Machine-learning estimates, not calculations

When a tetragonal V₃B₂(201)/orthorhombic yttrium scandate (100) junction is calculated with surrogate r2SCAN+rVV10 (remark: this method failed a lab check: work of separation), the W_sep is 2.45 J m⁻².
When a tantalum nitride (10-11) [P-62m]/tetragonal tantalum arsenide (103) junction is calculated with surrogate r2SCAN+rVV10, the W_sep is 2.07 J m⁻².
We ran surrogate r2SCAN+rVV10 on Na(110) on Ta3N5(110) (pseudobrookite structure) (remark: this method failed its lab check) and found that its W_sep is 1.04 J m⁻².
When Pnma Pt2Ge3(100) on P63/mmc Tl(0001) is calculated with surrogate r2SCAN+rVV10, the W_sep is 1.8 J m⁻².
When a tetragonal K₂HgO₂(001)/cubic potassium magnesium hydride (110) junction is calculated with surrogate r2SCAN+rVV10, the W_sep is 0.22 J m⁻².
We ran surrogate r2SCAN+rVV10 on P4/nmm TaMoN(001) on Fm-3m ZrN(100) and found that its W_sep is 1.56 J m⁻².
When a tetragonal NbPd₃(001)/cubic thorium monotelluride (111) junction is calculated with surrogate r2SCAN+rVV10, the W_sep is 2.95 J m⁻².
When a trigonal Ti₃O(0001)/hexagonal YCu₅(0001) junction is calculated with surrogate r2SCAN+rVV10, the W_sep is 4.35 J m⁻².
When an orthorhombic titanium digermanide (010)/hexagonal carbon(0001) junction is calculated with surrogate r2SCAN+rVV10, the W_sep is 0.38 J m⁻².
We ran surrogate r2SCAN+rVV10 on Mg(0001) on Zr-ended SrZrO3(101) (orthorhombic perovskite structure) (remark: this method failed a lab check: a work of adhesion's change between two substrates) and found that its W_sep is 0.91 J m⁻².
We ran surrogate r2SCAN+rVV10 on a cubic HfRu(110)/orthorhombic BaAu₂P₄(001) junction (remark: this method failed a lab check: work of separation) and found that its W_sep is 3.18 J m⁻².
When a cubic calcium selenide (100)/tetragonal PZT 50/50 (110) [perovskite (100)] junction is calculated with surrogate r2SCAN+rVV10, the W_sep is 1.47 J m⁻².
We ran surrogate r2SCAN+rVV10 on an orthorhombic ruthenium diboride (001)/orthorhombic TaNi₃(010) junction and found that its W_sep is 5.56 J m⁻².
We ran surrogate r2SCAN+rVV10 on a trigonal hafnium disulfide (0001)/6H silicon carbide (0001)A junction and found that its W_sep is 0.9 J m⁻².
We ran surrogate r2SCAN+rVV10 on a tetragonal Hf₂Ge(101)/cubic platinum(111) junction and found that its W_sep is 5.17 J m⁻².
We ran surrogate r2SCAN+rVV10 on a hexagonal zirconium(10-11)/trigonal MgBe₂N₂(0001) junction (remark: this method failed a lab check: work of separation) and found that its W_sep is 1.36 J m⁻².
When a tetragonal MgAs₄(100)/cubic potassium tantalate (110) junction is calculated with surrogate r2SCAN+rVV10, the W_sep is 0.76 J m⁻².
When an orthorhombic LaRh(001)/tetragonal barium titanate (110) junction is calculated with surrogate r2SCAN+rVV10 (remark: this method failed a lab check: work of separation), the W_sep is 1.79 J m⁻².
When a rhombohedral Ti₅Al₂C₃(0001)/hexagonal Ti₂GaN(10-11) junction is calculated with surrogate r2SCAN+rVV10, the W_sep is 4 J m⁻².
We ran surrogate r2SCAN+rVV10 on a monoclinic strontium metasilicate (100)/orthorhombic dicalcium aluminate (010) junction and found that its W_sep is 1.11 J m⁻².
We ran surrogate r2SCAN+rVV10 on a tetragonal ditungsten boride (101)/cubic TmMg(100) junction and found that its W_sep is 3.78 J m⁻².
We ran surrogate r2SCAN+rVV10 on a cubic potassium bromide (100)/monoclinic copper germanium selenide (010) junction and found that its W_sep is 0.22 J m⁻².
When Pmmn CuTe(001) on P63/mmc Ti2GaC(0001) is calculated with surrogate r2SCAN+rVV10, the W_sep is 2.48 J m⁻².
When a tetragonal iridium oxide (110)/cubic Ti₃AlN(110) junction is calculated with surrogate r2SCAN+rVV10, the W_sep is 5.91 J m⁻².
We ran surrogate r2SCAN+rVV10 on Fm-3m ThSe(100) on R-3m Sr2NI(0001) (remark: this method failed a lab check: work of separation) and found that its W_sep is 0.31 J m⁻².
We ran surrogate r2SCAN+rVV10 on Pm-3n Mo3Ga(110) on P4/mmm FePt(101) and found that its W_sep is 4.17 J m⁻².
When a rhombohedral LiPb(11-20)/cubic silver(111) junction is calculated with surrogate r2SCAN+rVV10, the W_sep is 1.33 J m⁻².
We ran surrogate r2SCAN+rVV10 on a tetragonal calcium chromate (110)/hexagonal molybdenum ditelluride (0001) junction and found that its W_sep is 0.3 J m⁻².
We ran surrogate r2SCAN+rVV10 on a hexagonal tantalum diboride (10-11)/titanium dioxide (100) [P4₂/mnm] junction (remark: this method failed a lab check: work of separation) and found that its W_sep is 1.02 J m⁻².
We ran surrogate r2SCAN+rVV10 on an orthorhombic SrSn(001)/tetragonal tungsten disilicide (001) junction and found that its W_sep is 1.59 J m⁻².
We ran surrogate r2SCAN+rVV10 on P-31m Ta2N(11-2-1) on Fm-3m Rh(111) and found that its W_sep is 5.13 J m⁻².
When a cubic VTc(111)/hexagonal boron nitride (0001) junction is calculated with surrogate r2SCAN+rVV10 (remark: this method failed a lab check: work of separation), the W_sep is 0.65 J m⁻².